These calculated values have been blurred a little, so none is exact

compound; space group; system; theory; result
zinc-blende GaAs; -; Cu_Ga-Mg_Ga pair; approximate HSE06; binding energy associated with Cu_Ga(-2) + Mg_Ga(-1) → Cu_Ga–Mg_Ga(-3) -0.72 eV
HfO2; Pca21; nearest-neighbor pair of a missing O atom and Mg substituting for Hf; approximate HSE06; binding energy of the complex formed via Mg_Hf(-2) + v_O(+2) → Mg_Hf–v_O(0) 1.77 eV